Output of a DFT surrogate for possibly hypothetical materials

According to ML-DFT-r2SCAN, Sm$_5$Th$_{10}$Co$_{18}$Si$_{25}$C (P1) has a resistivity times mean free path along best axis of 21 ×10⁻¹⁶ Ω m².
At the ML-DFT-r2SCAN level, Ba$_4$RhPd$_3$ (P$\bar{3}$m1) shows a resistivity times mean free path along best axis of 29 ×10⁻¹⁶ Ω m².
At the ML-r²SCAN+rVV10 level, PdSe (P4/nmm) shows a resistivity times mean free path along best axis of 21 ×10⁻¹⁶ Ω m².
According to ML-DFT-r2SCAN, SrRhIrP$_2$ (I$\bar{4}$m2) has a resistivity times mean free path along best axis of 15 ×10⁻¹⁶ Ω m².